Estimated by a model fitted to DFT

| crystal | space group | case | functional | remark | result |
|---|---|---|---|---|---|
| monoclinic HfO2 | - | Ca replacing Hf complexed with Ca replacing Hf (CaHf–CaHf) | ML-predicted DFT-HSE06 | - | binding energy E_b ((Ca_Hf-Ca_Hf)⁴⁻ from Ca_Hf²⁻ + Ca_Hf²⁻, energy cost of separating the pair) -0.78 eV |
| AlN | - | C at an interstitial site complexed with Mg replacing Al (C_i–Mg_Al) | surrogate DFT-HSE06 | - | binding energy E_b ((Mg_Al-C_i)³⁻ from Mg_Al⁻ + C_i²⁻, energy cost of separating the pair) -0.71 eV |
| 4H-SiC | - | Ge replacing Si complexed with Cd replacing C (GeSi–CdC) | ML-DFT-HSE06 | - | binding energy E_b ((Cd_C-Ge_Si)⁰ from Cd_C⁰ + Ge_Si⁰, energy cost of separating the pair) 0.17 eV |
| zircon-type HfSiO4 | - | O vacancy complexed with Ge replacing Hf (VO–GeHf) | surrogate DFT-HSE06 | - | binding energy E_b ((Ge_Hf-V_O)²⁻ from Ge_Hf²⁻ + V_O⁰, energy cost of separating the pair) 1.11 eV |
| ZrSiO4 | I41/amd | As on O's site next to In on Si's site | surrogate DFT-HSE06 | - | binding energy E_b ((As_O-In_Si)⁰ from As_O⁺ + In_Si⁻, energy cost of separating the pair) 0.89 eV |
| CdTe | - | Br replacing Te complexed with As replacing Te (BrTe–AsTe) | ML-estimated DFT-HSE06 | shallow levels aren't counted | ε(2+/0) − E_v 0.02 eV |
| GaN | - | Ca replacing Ga complexed with C replacing Ga (CaGa–CGa) | ML-predicted DFT-HSE06 | shallow levels aren't counted | ε(+/0) − E_v 0.83 eV |
| alpha-Al2O3 | R-3c | W on Al's site next to interstitial H | surrogate DFT-HSE06 | shallow levels aren't counted | ε(3+/2+) − E_v 2.85 eV |